Calculated results with some random noise added

compound, symmetry, case, functional, remark, result
SiO2, P3221, "interstitial antimony diffusion, α-quartz, charge +3", approximate r2SCAN, "The lowest form's or the saddle's largest moves, in the smaller cell and then in HSE06, add up to over 0.8 Å, so HSE06's value is less sure", migration enthalpy (along [0 0 1]) 0.56 eV
Au, -, "Mn_Au with a neighbouring V_Au, fcc", approximate r2SCAN, -, migration barrier (in all three dimensions) 0.76 eV